According to an ML model of a dielectric-dependent hybrid+SOC, a β-Ga$_2$O$_3$/β-AlIn$_{0.25}$Ga$_{0.75}$O$_3$ heterostructure, coherently strained to (010)-oriented β-AlGaO$_3$ (remark: this method failed a lab check) has an electron barrier from the first layer into the second of 0.61 eV. At the ML model of a dielectric-dependent hybrid+SOC level, the LaAlO₃–BiAl₀.₂₅Sc₀.₇₅O₃ heterointerface on a (001) NdGaO₃ substrate (remark: this method failed a lab check) shows an electron barrier from the first layer into the second of -1.10 eV.